According to ML-r²SCAN+rVV10, Mn2VS4 [Cm, No. 8] has a product of electrical resistivity ρ and carrier mean free path λ of 62.6 ×10⁻¹⁶ Ω m².

At the ML-r²SCAN with spin–orbit coupling level, In2Si2H4O9 [P1, No. 1] shows a spin-splitting energy ΔE (CB) of 0.0 meV.